Estimates, from a fitted model

# ML-estimated thermal conductivity k [W/mK]
GaGeTe₃ = 1.04
CsZn₂Se₂ = 0.93
AgBiO₂ = 1.75
Na₄Al₂Zn₅TeSe₉ = 0.94
NaFeC₃O₈ (space group P-1) = 3.58
YMg₂Sb₂ = 3.83
LiSiMg = 8.3
Na₄Sr₆Al₄Se₇S₇ = 1.15